Surrogate-model predictions

Compound	Functional	Remark	Ideal work of separation [J m-2]
P-6m2 ZrTe(11-20) on P213 RhSi(111)	ML-predicted r2SCAN+rVV10	-	2.67
W2C (111)–Ni (111) interface	ML-predicted r2SCAN+rVV10	this method has passed no lab check, and failed one on pairs that react	3.82
V6Si5 (010) (Ibam)/SiO2 (110) (I-42d) junction	ML-predicted r2SCAN+rVV10	this method failed a lab check: work of separation	1.83
CrB4 (001) (Pnnm)/B6P (10-11) (R-3m) junction	ML-predicted r2SCAN+rVV10	this method failed a lab check: work of separation	3.62
anatase-type TiO2 (101)–Pb (111) interface	ML-predicted r2SCAN+rVV10	this method failed a lab check: a work of adhesion's change between two substrates	0.43
zinc blende-type SiC (110)–Pb (001) interface	ML-predicted r2SCAN+rVV10	this method failed its lab check	1.38
Ag3PS4 (100) (Pmn21)/CdS (10-10) (P63mc) junction	ML-predicted r2SCAN+rVV10	-	0.71
P63/mmc Ti2InN(0001) on C2/m NbSb2(001)	ML-predicted r2SCAN+rVV10	-	3.98